# Neural-network predictions for materials that may not exist

Compound	Theory	Remark	Result
interface of β-Al1.5In0.25Ga0.25O3 with β-Al1.25In0.5Ga0.25O3 on a (−201) β-Al1.25In0.5Ga0.25O3 substrate	an ML model of a dielectric-dependent hybrid + spin-orbit coupling	this method failed a lab check	valence band offset E_v(β-Al1.5In0.25Ga0.25O3) − E_v(β-Al1.25In0.5Ga0.25O3) -0.28 eV
hexagonal MnSb(10-10) on top of rhombohedral CdCl2(0001), lattice match 2	ML-r²SCAN+rVV10 with HSE06 band edges	this method failed a lab check	electron injection barrier 0.78 eV
interface of InAs with In0.0625Al0.875Ga0.0625As on a (110) Ge substrate	ML-HSE06 + spin-orbit coupling	this method failed a lab check	valence band offset E_v(InAs) − E_v(In0.0625Al0.875Ga0.0625As) 0.84 eV
C impurity in Ni at T = 550 K	ML-r²SCAN	-	ΔG_seg (bulk → GB) -0.82 eV